Surrogate-model predictions

Within ML-r²SCAN+rVV10, tetragonal Y2BiO2(001) on cubic ScRh3(100) is found to have a work of separation of 3.45 J/m².